Estimates, from a fitted model

Columns: ML-estimated bulk modulus [gigapascals]; ML-estimated Debye temperature [K]; ML-estimated mean atomic volume [Å³]; ML-estimated ΔH_f [eV/atom]; ML-estimated highest phonon frequency [cm-1]
LaOs4Zn12 | 133, 297, 15.59, -0.13, 278
V2C15Se15S3 | 13.0, 157, 24.1, 0.34, 1382
Ru2B | 322, 481, 11.13, -0.15, 595
LiSc0.99Cr0.01SiO4 | 129, 710, 10.65, -3.33, 984
Co3HO4 | 157, 498, 8.78, -1.29, 1452
Sb2W | 128, 283, 21.6, 0.06, 233
NiAsTe | 94, 286, 18.66, -0.28, 260
AgSmGe | 89, 306, 21.2, -0.68, 201
BeN2 | 121, 947, 7.96, -0.39, 1617
NdSCl | 67, 282, 23.5, -2.54, 297
Os2Br | 75, 197, 19.13, 0.07, 287
ScIr3 | 248, 324, 15.01, -0.62, 244
AgH2BrO4 | 26.0, 211, 12.82, -0.32, 1848
Ba3Te4 | 29.6, 156, 39.5, -1.70, 147
Rb4Cr2CuO9 | 32.3, 240, 17.98, -1.87, 974
Cr2S6O21 | 29.3, 387, 12.91, -1.55, 1376